ML estimates for real and hypothetical materials

When Pt3GaBi2 in Cmcm is calculated with ML-HSE, the estimated E_gap is 0.0 eV. When KRbF3 in C2/m is calculated with ML-HSE, the estimated E_gap is 3.7 eV. When C14H6Br2O2 in P-1 is calculated with ML-HSE, the estimated E_gap is 3.0 eV. We ran ML-GW (G₀W₀@HSE06) on hexagonal SrMo₆Te₆ in P6̄ and found that its estimated E_gap is 0.2 eV.